Estimates for ideal, clean interfaces

Pm-3m YbIn(111) on Fm-3m La(100) was studied in ML-estimated r2SCAN+rVV10, where its W_sep equals 1.99 J/m².